A fitted model's guesses for possibly hypothetical materials:

At the ML-r2SCAN level, ZnAlPSe (space group R3m) shows a Fröhlich coupling constant α for holes of 0.6.

At the ML-r2SCAN+rVV10 and r2SCAN level, Rb₃Ag₃As₂ (space group No. 55) shows a Fröhlich coupling constant α for holes of 2.0.

At the ML-r2SCAN level, MoSF (space group No. 12) shows a Fröhlich coupling constant α for holes of 1.1.

According to ML-r2SCAN, ClPaO2 (space group R-3m) has a Fröhlich coupling constant α for holes of 3.

According to ML-r2SCAN, Be₄SbAsO (space group No. 107) has a Fröhlich coupling constant α for holes of 0.5.

At the ML-r2SCAN level, CdGa₄As₄S (space group No. 160) shows a Fröhlich coupling constant α for holes of 0.26.

According to ML-r2SCAN, CsDy(SeO₃)Cl₂ (space group No. 2) has a Fröhlich coupling constant α for holes of 14.

According to ML-r2SCAN, NaAlO₂ (space group No. 8) has a Fröhlich coupling constant α for holes of 7.

At the ML-r2SCAN level, SrGaH₅ (space group No. 62) shows a Fröhlich coupling constant α for holes of 3.0.

According to ML-r2SCAN+rVV10 and r2SCAN, Sb2F7 (space group P21/m) has a Fröhlich coupling constant α for holes of 11.

At the ML-r2SCAN level, Sr4SbAsO (space group I4mm) shows a Fröhlich coupling constant α for holes of 1.7.

According to ML-r2SCAN+rVV10 and r2SCAN, SrLaMnTe₃ (space group No. 62) has a Fröhlich coupling constant α for holes of 1.9.

At the ML-r2SCAN+rVV10 and r2SCAN level, La₂O₃ (space group No. 166) shows a Fröhlich coupling constant α for holes of 4.

At the ML-r2SCAN level, KLaZn(CN)₆ (space group No. 163) shows a Fröhlich coupling constant α for holes of 11.

According to ML-r2SCAN, K₂RaIrO₄ (space group No. 119) has a Fröhlich coupling constant α for holes of 8.

According to ML-r2SCAN+rVV10 and r2SCAN, Gd₄Ag₂H₁₀S₄O₂₃ (space group No. 2) has a Fröhlich coupling constant α for holes of 12.

At the ML-r2SCAN level, SrBeO₂ (space group No. 122) shows a Fröhlich coupling constant α for holes of 5.

At the ML-r2SCAN level, BaTi₂O₅ (space group No. 64) shows a Fröhlich coupling constant α for holes of 5.

At the ML-r2SCAN+rVV10 and r2SCAN level, ZrSnTe₄ (space group No. 36) shows a Fröhlich coupling constant α for holes of 0.3.

At the ML-r2SCAN level, ThAs₈O₁₈ (space group No. 15) shows a Fröhlich coupling constant α for holes of 6.

According to ML-r2SCAN, HgN₂ (space group No. 14) has a Fröhlich coupling constant α for holes of 1.5.

According to ML-r2SCAN+rVV10 and r2SCAN, RbLaGeS4 (space group P21) has a Fröhlich coupling constant α for holes of 4.

According to ML-r2SCAN, Y(OH)₂Cl (space group No. 62) has a Fröhlich coupling constant α for holes of 5.

According to ML-r2SCAN, SrPtTeO₆ (space group No. 149) has a Fröhlich coupling constant α for holes of 5.

At the ML-r2SCAN+rVV10 and r2SCAN level, In₃Te₂PS (space group No. 4) shows a Fröhlich coupling constant α for holes of 0.7.

At the ML-r2SCAN level, BaSb2B4O12 (space group C2/c) shows a Fröhlich coupling constant α for holes of 8.

According to ML-r2SCAN, MgGaAs₃ (space group No. 33) has a Fröhlich coupling constant α for holes of 0.4.

At the ML-r2SCAN level, CaFeS₂N₂O₁₀ (space group No. 131) shows a Fröhlich coupling constant α for holes of 12.

At the ML-r2SCAN level, Mg₂GeS₄ (space group No. 1) shows a Fröhlich coupling constant α for holes of 2.2.

At the ML-r2SCAN level, Y₂TiO₅ (space group No. 36) shows a Fröhlich coupling constant α for holes of 4.

According to ML-r2SCAN+rVV10 and r2SCAN, Rb₃BS₃ (space group No. 14) has a Fröhlich coupling constant α for holes of 9.